Rough figures, taken from calculations and perturbed at random

When Cd on Ga's site in wurtzite GaN (P63mc) is calculated with approximate HSE, the acceptor level (0/1−) below Ec is 2.41 eV. When the Te(P)–Vac(P) pair in zinc blende gallium(III) phosphide is calculated with approximate HSE (remark: Te_P–v_P can rearrange into a lower defect), the transition level (2+/0) above Ev is 0.27 eV.